# Properties predicted by machine learning for materials that may not exist

formula, method, remark, Schottky barrier Φn [eV]
Ba2Si(100) (Pnma) contacted by tetragonal CuAl2(101), ML-r²SCAN+rVV10 with HSE06 band edges, this method failed a lab check, 0.13
Pm-3m NdZn(110) on P21/c As2Se3(010), ML-r²SCAN+rVV10 with HSE06 band edges, this method failed a lab check; 4f levels left out, 1.01
tetragonal ZnIn2Se4(100) contacted by hexagonal BaAg5(11-21), ML-r²SCAN+rVV10 with HSE06 band edges, this method failed a lab check, 0.37
cubic MgSe2(100) contacted by monoclinic Ni3Sn4(001), ML-r²SCAN+rVV10 with HSE06 band edges, this method failed a lab check, 1.59
I4/mmm In(101) on Fm-3m BaSe(100), ML-r²SCAN+rVV10 with HSE06 band edges, this method failed a lab check, 0.72
rhombohedral TlBiS2(0001) contacted by hexagonal C(0001), ML-r²SCAN+rVV10 with HSE06 band edges, this method failed a lab check, 0.28
"hexagonal BN(0001) contacted by cubic CoGa(110), lattice match 2", ML-r²SCAN+rVV10 with HSE06 band edges, this method failed a lab check, 3.27
orthorhombic TiP2S6(110) contacted by trigonal Ta2C(0001), ML-r²SCAN+rVV10 with HSE06 band edges, this method failed a lab check, 0.78
tetragonal HgF2(100) contacted by hexagonal MoN(10-10), ML-r²SCAN+rVV10 with HSE06 band edges, this method failed a lab check, -0.19
"P63/mmc Mo2GaC(0001) on C2/c ZrMo2O8(001), fit 2", ML-r²SCAN+rVV10 with HSE06 band edges, this method failed a lab check, 0.50
tetragonal Ba2ZrO4(110) contacted by cubic ScRh3(111), ML-r²SCAN+rVV10 with HSE06 band edges, this method failed a lab check, 1.14
"cubic CaSe(100) contacted by hexagonal Y5Si3(10-10), lattice match 2", ML-r²SCAN+rVV10 with HSE06 band edges, this method failed a lab check, 0.37
tetragonal PbTiO3(100) contacted by hexagonal Dy(10-10), ML-r²SCAN+rVV10 with HSE06 band edges, this method failed a lab check; 4f levels left out, 0.17
orthorhombic YAlO3(001) contacted by trigonal Sb2Te(0001), ML-r²SCAN+rVV10 with HSE06 band edges, this method failed a lab check, 4.17
Pm-3m ErMg(100) on Pnma SrSnO3(010), ML-r²SCAN+rVV10 with HSE06 band edges, this method failed a lab check; 4f levels left out, -0.40
"Cmcm TaB(111) on R-3c Ga2O3(01-12), fit 2", ML-r²SCAN+rVV10 with HSE06 band edges, this method failed a lab check, 0.83